Compound  Space group  Theory  Estimated band gap [eV]
NpV2In2Fe2Se7  P4/mmm, tetragonal  ML-HSE06 hybrid DFT  0.1
GaSnTe  R-3m, rhombohedral  ML-HSE06 hybrid DFT  0.2